Estimates, from a fitted model

Columns: ML-estimated thermal conductivity [W m⁻¹ K⁻¹]; ML-estimated Debye temperature [K]; ML-estimated Vickers hardness H_V [GPa]; ML-estimated highest phonon frequency [wavenumbers]; ML-estimated modulus of elasticity [GPa]
Ca0.252Ba0.756Ni0.984Fe0.005Co0.003C2O6 = 2.8 422 4.23 1506 90
Te2Ru3 = 10 273 4.92 259 160
ZnSb2S4 = 1.2 206 1.13 357 36
Bi2BSe3 = 0.8 157 1.43 624 38
TaAg7Se6 = 0.29 148 0.88 236 35
Mg0.4Mn0.6Te = 1.9 197 1.38 244 46
NaSrGd3P4 = 1.8 280 4.27 325 90
Cu2NiSnTe4 = 2.2 203 2.19 214 53
N2Nd0.0016NiO0.03PbYb0.0184 = 8 279 4.67 729 110
nitrogen trifluoride (R-3) = 1.9 138 0.60 1508 7.2
FeAl2Te4 = 2.2 200 2.14 351 45
SnBr4O12 = 1.8 233 2.18 867 37
K3Al3Co2Ag2O10 = 2.6 420 7.1 752 110
Be0.6Cd0.4Br2 = 1.1 144 0.82 553 21
Tl3BiTe3 = 0.36 107 0.69 138 23
Zn2Sn0.7Si0.3 = 21 274 3.73 242 80
Ca2.958Mn0.003Fe0.099Ga0.25Al1.69Si3O12 = 6.1 797 14.4 985 250
MnTiS3 = 1.8 342 2.89 364 90
Ce6Sm14Ga3Ni6Rh6 = 0.8 186 3.42 224 60
As12LaRh4 (Im-3) = 4.1 346 8.1 286 170
Ni0.97Co0.03S2 = 5.7 421 6.9 469 140
V2CO3 = 8 661 13.5 850 240
Li1.2Rb0.8SO4 (P21/c) = 1.3 348 1.84 1200 42
TbAl3Pd2 = 33 377 7.0 364 170